Task: estimate the ML-r2SCAN result for monoclinic SiTe3 (space group P2_1/c).
Answer: high-frequency dielectric constant ε∞ (r2SCAN) 9

Q: What does ML-r2SCAN give for hexagonal Ba3ScB9O18 (space group P6_3/m) (remark: without LO-TO splitting)?
A: The highest Γ-point phonon frequency is 1570 cm-1.

Q: What does ML-r2SCAN+rVV10 with HSE06 band edges give for the Pt3Sn(111)/single-layer PtTe2 junction (remark: this method failed a lab check)?
A: The Schottky barrier Φn is 0.9 eV.

Q: What does ML-r2SCAN give for the ScCu/ZnO(10-10) metal-semiconductor junction?
A: The interfacial energy per unit area (γ_int) is -4.5 J m-2.

Q: What does ML-r2SCAN on a learned potential's paths give for Te interstitial migration in rhombohedral GeSb2Te4 (space group R3m) (ion charge: 2, path: the easiest)?
A: The activation energy for migration is 0.3 eV.

Q: What does ML-r2SCAN+rVV10 give for Cmcm DyCl3(021) on P4/nmm BaHfN2(001) (remark: this method failed a lab check)?
A: The work of separation is 0.4 J m-2.

Task: estimate the ML-r2SCAN+rVV10 result for HfO2(101) (P4_2/nmc) with a PdF4(110) (Fdd2) overlayer (remark: this method failed a lab check).
Answer: work of separation 1.3 J m-2

Task: estimate the ML-HSE06 result for glassy Ga0.81La0.19O1.5 (remark: a learned potential made the glass).
Answer: predicted E_gap (incl. tail states) 4.4 eV

Task: estimate the ML-r2SCAN+rVV10 result for the Re(0001)/single-layer BiOBr junction.
Answer: unrelaxed work of separation W_sep 0.6 J m-2

Task: estimate the ML-r2SCAN+rVV10 with HSE06 band edges result for Fm-3m ThSe(100) on P3121 AlPO4(0001) (remark: this method failed a lab check).
Answer: Schottky barrier Φn 2.2 eV

Task: estimate the ML-HSE06 result for monoclinic Ga4Al5Sb9 (space group C2).
Answer: ion-clamped dielectric constant 11

Q: What does ML-HSE06 + spin-orbit coupling give for In0.25Ga0.75As0.3125Sb0.6875/In0.5Al0.5As0.875Sb0.125 (substrate: GaAs(001)) (remark: this method failed a lab check)?
A: The valence band offset (In0.25Ga0.75As0.3125Sb0.6875 relative to In0.5Al0.5As0.875Sb0.125) is 0.8 eV.

Task: estimate the ML-r2SCAN result for the neutral point defect Va_Yb in orthorhombic Yb3Ga8 (space group Immm) (Yb-rich).
Answer: formation energy 2.7 eV

Q: What does ML-r2SCAN give for the ScNi2Ga/H-terminated diamond(001) metal-semiconductor junction?
A: The interfacial energy per unit area (γ_int) is 1.4 J m-2.

Q: What does ML-r2SCAN+U and HSE06 give for triclinic BeTi3Sn2(PO4)6 (space group P1)?
A: The static relative permittivity is 15.

Task: estimate the ML-r2SCAN+rVV10 with HSE06 band edges result for Ge on S's site in MoS2 (space group P63/mmc) (in the growth that favours it most) (remark: further charges may be stable).
Answer: formation energy for EF in the middle of the band gap 1.7 eV

Q: What does ML-r2SCAN give for the tetragonal Rb2Ba4Ti2O9 (310) surface (space group I4/m)?
A: The surface energy γ is 0.6 J m-2.

Task: estimate the ML-HSE06 result for glassy SiLaOxNy (Si:La = 74:26, O:N = 67:33) (remark: a learned potential made the glass).
Answer: predicted E_gap (incl. tail states) 4.4 eV

Q: What does ML-r2SCAN with HSE06 band edges give for the ZrSi/β-Ga2O3(100) metal-semiconductor junction (remark: this method failed a lab check)?
A: The Schottky barrier Φn is 0.1 eV.

Q: What does ML-PBEsol give for Sc4GeSe2 (space group I4/mmm)?
A: The electron-phonon resistivity at 300 K is 55 μΩ·cm.

Q: What does ML-HSE06 give for monoclinic TcSi3H2Br2 (space group Pm)?
A: The predicted energy band gap is 2.0 eV.

Task: estimate the ML-r2SCAN+rVV10 with HSE06 band edges result for Cu2CdSnS4(103) (I-42m)/Ca3V2O8(11-2) (C2/m).
Answer: valence band offset (Cu2CdSnS4 relative to Ca3V2O8) 3.0 eV

Q: What does ML-r2SCAN, quasi-harmonic to first order give for trigonal Sr3Eu2Nb5O15 (space group P3m1)?
A: The r2SCAN-calculated average linear thermal expansivity at T = 300 K is 8 ppm/°C.

Q: What does ML-HSE06 + spin-orbit coupling give for Si0.4375Ge0.5625/Si0.34375Ge0.65625 on Si(001) (remark: this method failed a lab check)?
A: The valence band offset (Si0.4375Ge0.5625 relative to Si0.34375Ge0.65625) is -0.1 eV.

Q: What does ML-r2SCAN give for the hexagonal IrRh3 (11-20) surface (space group P-6m2)?
A: The surface energy γ is 2.5 J m-2.

Q: What does ML-r2SCAN+rVV10 give for the Ru(0001)/TiB(101) (FeB structure) interface (remark: this method failed a lab check)?
A: The work of separation is 4.8 J m-2.

Q: What does an ML model of a learned potential give for glassy LaSiYOxNy (La:Si:Y = 58:25:17, O:N = 80:20)?
A: The ρ_mass is 5.4 g/cm^3.

Q: What does ML-r2SCAN give for glassy SiMgScOxNy (Si:Mg:Sc = 69:17:14, O:N = 79:21) (remark: a learned potential made the glass)?
A: The predicted E_gap (incl. tail states) is 3.4 eV.

Q: What does ML-r2SCAN+rVV10 give for the Td-MoTe2/single-layer Bi2Se3 junction?
A: The unrelaxed work of separation W_sep is 0.3 J m-2.

Q: What does ML-r2SCAN give for rhombohedral MgRuGa11 (space group R3m)?
A: The ωp is 4.3 eV.

Q: What does ML-r2SCAN give for orthorhombic Gd2GeB2O8 (space group Pbcn)?
A: The static relative permittivity is 12.

Q: What does ML-r2SCAN with hybrid band edges give for amorphous LaO1.29N0.14 deposited on GaN (remark: a learned potential made the glass; this method failed a lab check)?
A: The conduction band offset (La1O1.29N0.14 relative to GaN) is 1.2 eV.